Ge2 Si11 Y7 (space group No. 6); ML-r2SCAN; K0: 85 GPa